We used a machine-learned model to estimate what the named method would give for every value below; these are not calculations or measurements. Some random noise has been added.

The surrogate HSE06 pair binding energy (energy cost of separating the pair) for neutral pair from neutral constituents for the complex formed by Se at the O position and interstitial Zr in cubic Y2O3 (Ia-3) is 0.6 eV.
Entry for an interface between Ru$_2$Si and Ge(110) containing C substituting for Ge (remark: an idealized interface): surrogate r2SCAN segregation energy per dopant atom = about -1.0 eV.
Our surrogate r2SCAN estimate of the segregation energy (negative when the best interface site is more stable than a site inside the semiconductor) for one Al atom in an interstitial position at the interface of EuSi$_2$ (ThSi2 type) on Si(110) (remark: an idealized interface) is -3.0 eV.
Method: surrogate r2SCAN; property: solute segregation energy (energy with the dopant at its preferred interface site less that with it in the semiconductor); structure: Tl on SiGe(110) with the B_i defect at the interface (remark: an idealized interface); value: -2.0 eV.
The value we adopt for the surrogate r2SCAN relaxed work of separation (impurity left on the energetically preferred surface) of the Pd(111)-on-IrO$_2$(101) interface carrying 3.1 atoms/nm² of N (remark: not checked against measurements) is about 1.14 J/m2.
Surrogate HSE06 puts the pair binding energy (positive if bound) for neutral defects for the complex formed by a C dopant on a Si site and vanadium in an interstitial position in zinc-blende SiGe (alloy in an ordered configuration) at 0.6 eV.
For the F–Re complex (F<sub>i</sub>–Re<sub>Ge</sub>) in germanium, we find the surrogate HSE06 complex binding energy (neutral pair from neutral constituents, positive means attraction) to be 1.51 eV.
For a system consisting of an interface between Rh and Si(111) containing Se occupying one Si site (remark: an idealized interface), the surrogate r2SCAN segregation energy (energy change on moving the dopant from inside the semiconductor to its most stable interface site) is -1.70 eV.
For Ba on Cd's site next to S on Te's site in zinc-blende CdTe (F-43m), the complex binding energy (positive if bound) for neutral defects at the surrogate HSE06 level of theory is 0.7 eV.
Note on B-terminated Mo$_2$B(001) covered first with an amount of C equivalent to 0.20 ML and then with Cd(0001) (remark: this method has passed no lab check, and failed one on pairs that react): interfacial work of separation with surrogate r2SCAN+rVV10 is 1.6 J/m2.
As for a complex of the Ag interstitial and a S-on-Si substitution in zinc-blende SiGe (alloy with ordered site occupancy), the binding energy (positive if they attract) (between neutral defects) with surrogate HSE06 comes out at about 1.0 eV.
For Zn at a site normally held by Si at the junction of Eu and Si(100) (remark: an idealized interface), surrogate r2SCAN gives the segregation energy (minimum dopant energy over interface sites minus its energy within the semiconductor) as about -1.9 eV.
The binding energy of the complex (positive if bound) for neutral defects that surrogate HSE06 assigns to the Hf_i–Cu_i pair in CuAu-type InGaAs2 (an ordered alloy) is about 0.5 eV.
Property: best-site segregation energy (interface minus semiconductor interior); system: the N_i defect at the SiGe(100) face beneath a layer of a-Si$_{0.6}$Ca$_{0.4}$O$_{1.16}$N$_{0.29}$ (remark: an idealized interface; a learned potential made the glass); surrogate r2SCAN value: -0.3 eV.
